Neural-network predictions

ML-r2SCAN+rVV10 run on Mg2In4PbSeS8 (I4_1/amd) finished: hole mass = 0.64 m_e